Q: What does ML-r2SCAN give for the (110) surface of Dy3Al5O12 (space group Ia-3d) (from the bulk band edges) (remark: 4f levels left out)?
A: The IP is 7.21 eV.

Q: What does ML-r2SCAN give for the (21$\bar{3}$4) surface plane of Fe$_3$Ga$_3$SeO$_{12}$ (space group R$\bar{3}$) (from the bulk band edges)?
A: The IP is 7.21 eV.

Q: What does ML-r2SCAN give for the (100) surface plane of Pd$_2$O$_9$V$_2$ (space group Pbcn) (from the bulk band edges)?
A: The IP is 7.93 eV.

Q: What does ML-HSE06 give for the (110) surface plane of K$_5$SbS$_4$ (space group Cmc2$_1$) (from the bulk band edges)?
A: The IP is 4.20 eV.

Q: What does ML-HSE06 give for the (100) surface plane of Sc$_2$GeO$_5$ (space group C2/c) (from the bulk band edges)?
A: The IP is 7.59 eV.

Q: What does ML-r2SCAN give for the (100) surface of Na2CuSn2O4F6·2H2O (space group P21/c) (from the bulk band edges)?
A: The IP is 6.49 eV.

Q: What does ML-HSE06 give for the (01$\bar{1}$8) surface plane of Pd$_3$NiCdO$_8$ (space group R$\bar{3}$m) (from the bulk band edges)?
A: The IP is 7.42 eV.

Q: What does ML-r2SCAN give for the (001) surface plane of Fe$_2$O$_3$ (iron sesquioxide) (space group Pbca) (from the bulk band edges)?
A: The IP is 6.67 eV.

Q: What does ML-HSE06 give for the (20$\bar{1}$) surface plane of FeNi$_6$O$_7$ (space group C2/c) (from the bulk band edges)?
A: The IP is 4.53 eV.

Q: What does ML-r2SCAN+U give for the (001) surface plane of CoBaSO$_6$ (space group C2) (from the bulk band edges)?
A: The IP is 3.55 eV.

Q: What does ML-HSE06 give for the (010) surface plane of NaHoF$_4$ (sodium holmium fluoride) (space group Immm) (from the bulk band edges) (remark: 4f levels left out)?
A: The IP is 9.66 eV.

Q: What does ML-HSE06 give for the (10$\bar{1}$) surface plane of Ga$_2$SiS$_5$ (space group P2$_1$) (from the bulk band edges)?
A: The IP is 7.00 eV.